Calculated results with some random noise added

Calculations on diffusion of Si-site As via Si vacancies in 4H-carborundum in P6₃mc (1+ charge state) with approximate r²SCAN (remark: The program warned of excitonic_instability at the lowest form or on the highest hop, so an electronic state may not be the lowest; At the highest saddle the closed shell isn't the lowest electronic state; If the spin changes on the way, to 2 unpaired electrons, the barrier in r2SCAN could be as low as 5.51 eV) yield a migration energy barrier E_mig (for transport at least along [1 2 0]) of 6.07 eV. With approximate r²SCAN, we obtain for diffusion of O-site C via O vacancies in polar orthorhombic hafnium dioxide in Pca2₁ (neutral charge state) a migration barrier height along [0 0 1] of 1.53 eV. Calculations on Hf diffusing interstitially in rutile tin(IV) oxide in P4₂/mnm (4+ charge state) with approximate r²SCAN yield a migration barrier height along [0 0 1] of 1.32 eV. Calculations on diffusion of Ti-site Sn via Ti vacancies in rutile titanium(IV) oxide in P4₂/mnm (4- charge state) with approximate r²SCAN yield a migration barrier height along [0 0 1] of 1.95 eV. With approximate r²SCAN, we obtain for Cl diffusing interstitially in monoclinic zirconium oxide in P2₁/c (1+ charge state) (remark: The r2SCAN search in 96 sites also met a path whose top is at only about 1.2 eV) an E_mig within the (1 0 0) plane of 1.77 eV. Calculations on diffusion of Rh-site Re via Rh vacancies in fcc metallic rhodium in Fm-3m with approximate r²SCAN yield a barrier to long-range migration in three dimensions of 2.4 eV. With approximate r²SCAN, we obtain for P diffusing interstitially in wurtzite gallium mononitride in P6₃mc (3+ charge state) an E_mig within the (0 0 1) plane of 0.67 eV. Calculations on Au migration by the interstitial mechanism in LaAlO3 in R-3c (rhombohedral, charge -1) with approximate r²SCAN yield an E_mig within the (1 -1 2) plane of 0.6 eV.